Surrogate-model predictions

ML-r²SCAN+rVV10 predicts that rhombohedral NaYS2 (0001) on rhombohedral RbLuO2 (10-14) has a work of separation W_sep of 0.77 J m⁻².